Machine-learning estimates, not calculations

At the ML-predicted r²SCAN+rVV10 level, a Cmcm HfTe5(010)/P-3m1 Li2CeP2(0001) junction (remark: this method failed a lab check: work of separation) shows an ideal work of separation of 0.33 J/m².

According to ML-predicted r²SCAN+rVV10, a P6/mmm YCu5(10-10)/P42/mnm IrO2(110) junction has an ideal work of separation of 4.45 J/m².

At the ML-predicted r²SCAN+rVV10 level, Ga2O3(100) (β-gallia structure) covered by Sr(111) (remark: this method failed a lab check: a work of adhesion's change between two substrates) shows an ideal work of separation of 1.35 J/m².

At the ML-predicted r²SCAN+rVV10 level, MoO2(100) (tugarinovite type) covered by Ba(110) (remark: this method has passed no lab check, and failed one on pairs that react) shows an ideal work of separation of 1.9 J/m².

At the ML-predicted r²SCAN+rVV10 level, a Pnma PtSi(100)/I-42d MgSiAs2(100) junction (remark: this method failed a lab check: work of separation) shows an ideal work of separation of 2.1 J/m².

According to ML-predicted r²SCAN+rVV10, a P63/mmc Co(10-11)/P63/mmc NiSb(0001) junction has an ideal work of separation of 3.38 J/m².

According to ML-predicted r²SCAN+rVV10, an I4/mcm Ir3Si(001)/I4/mmm In(101) junction has an ideal work of separation of 3.5 J/m².

At the ML-predicted r²SCAN+rVV10 level, P63/mmc Ru2B3(10-12) on P63/mmc Lu(0001) shows an ideal work of separation of 4.32 J/m².

At the ML-predicted r²SCAN+rVV10 level, a Cmcm YSi(111)/R-3m Ba3As2O8(01-15) junction (remark: this method failed a lab check: work of separation) shows an ideal work of separation of 1.16 J/m².

At the ML-predicted r²SCAN+rVV10 level, a Pm-3m AuZn(100)/Pnma NiSi(001) junction shows an ideal work of separation of 2.56 J/m².

According to ML-predicted r²SCAN+rVV10, a Cmcm TaB(010)/Pnnm PtGe2(101) junction has an ideal work of separation of 4.14 J/m².

At the ML-predicted r²SCAN+rVV10 level, Pnma ZrGe(110) on Pnma SrRuO3(010) shows an ideal work of separation of 3.43 J/m².

At the ML-predicted r²SCAN+rVV10 level, R-3c Ni3C(10-14) on C2/m MgV2O6(10-1) (remark: this method failed a lab check: work of separation) shows an ideal work of separation of 1.71 J/m².

According to ML-predicted r²SCAN+rVV10, a P63/m Nb3Te4(10-10)/Fm-3m MnS(100) junction (remark: this method failed a lab check: work of separation) has an ideal work of separation of 0.98 J/m².

At the ML-predicted r²SCAN+rVV10 level, a Fm-3m SrF2(110)/F-43m ThNiSn(110) junction shows an ideal work of separation of 0.79 J/m².

According to ML-predicted r²SCAN+rVV10, P213 CoSi(110) on Fm-3m NaBr(100) (remark: this method failed a lab check: work of separation) has an ideal work of separation of 0.36 J/m².

At the ML-predicted r²SCAN+rVV10 level, a Fm-3m ThN(100)/P-3m1 MgI2(01-11) junction (remark: this method failed a lab check: work of separation) shows an ideal work of separation of 0.68 J/m².

According to ML-predicted r²SCAN+rVV10, a Fm-3m Au(110)/Pm-3m NiAl(110) junction has an ideal work of separation of 3.06 J/m².

At the ML-predicted r²SCAN+rVV10 level, OsB2(110) (ruthenium diboride type) covered by Al3Sc(111) (remark: this method has passed no lab check, and failed one on pairs that react) shows an ideal work of separation of 3.28 J/m².

At the ML-predicted r²SCAN+rVV10 level, a Pm-3m HfIr3(100)/Fddd Ag2SO4(011) junction (remark: this method failed a lab check: work of separation) shows an ideal work of separation of 2.32 J/m².

At the ML-predicted r²SCAN+rVV10 level, ZrSi2(001) (C49 type) covered by Hf(0001) (remark: this method has passed no lab check, and failed one on pairs that react) shows an ideal work of separation of 3.86 J/m².

According to ML-predicted r²SCAN+rVV10, LaScO3(010) (orthorhombic perovskite type) covered by CoAl(110) (remark: this method failed a lab check: a work of adhesion's change between two substrates) has an ideal work of separation of 1.38 J/m².

According to ML-predicted r²SCAN+rVV10, a Fm-3m CoSi2(111)/R3m Ga3PO7(11-20) junction (remark: this method failed a lab check: work of separation) has an ideal work of separation of 2.16 J/m².

At the ML-predicted r²SCAN+rVV10 level, a P21/c Sr2B2O5(001)/Fm-3m PbTe(110) junction shows an ideal work of separation of 0.45 J/m².